Machine-learning estimates, not calculations

Compound & Functional & Remark & Work of separation [J/m²] \\
\hline
film of P6$_3$/mmc Ti$_2$GaN(0001) on Im$\bar{3}$m Li(111) & surrogate r²SCAN+rVV10 & - & 2.2 \\
film of P6/mmm ThNi$_2$(0001) on Cmcm NbB(111) & surrogate r²SCAN+rVV10 & - & 4.8 \\
film of P6$_3$/mmc Ru(0001) on Cmc2$_1$ Mg$_2$PN$_3$(100) & surrogate r²SCAN+rVV10 & this method failed a lab check: work of separation & 1.9 \\
film of Pm$\bar{3}$m LaPd$_3$(110) on P3m1 CuScS$_2$(11$\bar{2}$0) & surrogate r²SCAN+rVV10 & this method failed a lab check: work of separation & 1.8 \\